Machine-learning estimates, not calculations

Formula; Theory; Remark; W_sep [J/m²]
I4/mmm Pt2Si(112) on P42/mnm TaO2(100); ML-predicted r²SCAN+rVV10; -; 1.1
Ag(110)/Cu2CdSiTe4(110) stack; ML-predicted r²SCAN+rVV10; this method failed a lab check: work of separation; 1.2
AgMg(110) on a fluorite-type BaF2(111) substrate; ML-predicted r²SCAN+rVV10; this method failed a lab check: a work of adhesion's change between two substrates; 0.5
trigonal La2O3(0001)/BiO2(111) stack; ML-predicted r²SCAN+rVV10; -; 1.8
Pnma TiB(001) on Fd-3m LaNi2(111); ML-predicted r²SCAN+rVV10; -; 3
ScAs(100)/ZrSe3(001) stack; ML-predicted r²SCAN+rVV10; this method failed a lab check: work of separation; 0.4
CaP(10-10)/CeO2(110) stack; ML-predicted r²SCAN+rVV10; -; 1.9
ScPt3(111)/Na3P(0001) stack; ML-predicted r²SCAN+rVV10; this method failed a lab check: work of separation; 1
Ir(001) on a zircon-type HfSiO4(100) substrate; ML-predicted r²SCAN+rVV10; this method failed a lab check: a work of adhesion's change between two substrates; 1.1
P-6m2 WC(10-10) on Cmcm Pd3Te2(010); ML-predicted r²SCAN+rVV10; -; 2.5
Nb3B4(001)/Ru5Si3(010) stack; ML-predicted r²SCAN+rVV10; -; 4.9
P6222 CrSi2(10-10) on R-3m KLuS2(0001); ML-predicted r²SCAN+rVV10; -; 0.4